Estimates, from a fitted model

For each compound: ML-estimated forbidden gap [eV]; ML-estimated melting point [kelvins]; ML-estimated total thermal conductivity [W/(m K)]; ML-estimated Debye temperature [kelvin]; ML-estimated static dielectric constant
Mg2Al2O7, 6.8 1794 12.5 900 8.2
YKCs2Br6, 5.4 1077 0.56 140 7.1
Na3NiAl5O10, 4.6 1765 3.77 530 6.9
Ta2As2PbO11, 3.6 1513 2.22 340 30.8
V2Cs3OSe11, 1.3 779 0.52 140 9.3
MgSrBrF, 2.5 1132 2.99 260 9.5
Cs3SbSe4, 2.2 915 0.56 110 7.9
Sc5OSe4C, 1.4 1906 2.87 350 17.6
Fe3Y6KGeC12, 0.9 1858 3.57 430 16.1
PbGa6S10, 2.9 1274 1.19 270 13.7
NaI0.94O3F0.06, 4.4 735 1.11 280 7.0
Pb3Ga10Rb2SeO21, 3.8 1392 1.56 300 14.5
Sn0.95Ge0.05SO4, 4.7 708 2.27 230 11.3
BaLaTmSe4, 2.2 1764 1.04 220 15.4
Na0.4YbCu0.6P2S6, 1.6 1075 1.36 230 10.2
AgRb2PO4, 3.6 1040 0.89 220 7.4
P0.92Ge0.08, 1.3 808 5.1 330 11.1
AgRbSe, 1.4 1096 0.88 180 10.5
FeNbBr4, 1.5 815 1.36 150 8.1
V2SrSeO8, 2.4 1126 1.73 340 12.4
NaBaAsS4, 2.9 1010 1.15 210 10.2
La2Rb2Sb2S9, 2.3 1090 0.84 210 14.6
RbHf2As3, 0.44 1857 4.31 210 17.9
RbNb2SbSe10, 1.2 993 0.70 160 14.9